Estimated by a model fitted to DFT

| Compound | Method | Remark | Result |
|---|---|---|---|
| Cr(110)/LaGaO$_3$(100) (orthorhombic perovskite structure) | ML-r²SCAN+rVV10 | this method failed a lab check: a work of adhesion's change between two substrates | interfacial cleavage energy 2.47 J/m² |
| Ti$_6$O(0001)/NdZn(110) junction | ML-r²SCAN+rVV10 | - | work of separation (WoS) 2.95 J/m² |
| Fm-3m Ca(111) on Fm-3m K2O(111) | ML-r²SCAN+rVV10 | this method failed a lab check: work of separation | work of separation (WoS) 0.26 J/m² |
| R-3m GaGeTe(0001) on R-3m BaSiF6(11-20) | ML-r²SCAN+rVV10 | - | work of separation (WoS) 0.2 J/m² |
| HfSiS(001)/Ta$_5$B$_6$(010) junction | ML-r²SCAN+rVV10 | - | work of separation (WoS) 1.26 J/m² |
| Ca(110)/ferroelectric orthorhombic HfO$_2$(100) junction | ML-r²SCAN+rVV10 | this method failed a lab check: work of separation | work of separation (WoS) 1.21 J/m² |
| Ta(110)/RhF$_3$(10-14) junction | ML-r²SCAN+rVV10 | this method failed a lab check: work of separation | work of separation (WoS) 5.17 J/m² |
| PdAs$_2$(110)/Pb$_2$ZrTiO$_6$(110) [perovskite (100)] junction | ML-r²SCAN+rVV10 | this method failed a lab check: work of separation | work of separation (WoS) 0.63 J/m² |
| ScRh$_3$(100)/Ca$_2$GeO$_4$(010) junction | ML-r²SCAN+rVV10 | this method failed a lab check: work of separation | work of separation (WoS) 1.19 J/m² |
| P63/mmc CrSb(10-10) on P-3m1 Ba3MgNb2O9(11-20) | ML-r²SCAN+rVV10 | this method failed a lab check: work of separation | work of separation (WoS) 1 J/m² |
| YbHg(111)/WN(10-10) junction | ML-r²SCAN+rVV10 | - | work of separation (WoS) 1.82 J/m² |
| SrHfO$_3$(010)/BaHfN$_2$(001) junction | ML-r²SCAN+rVV10 | - | work of separation (WoS) 2.83 J/m² |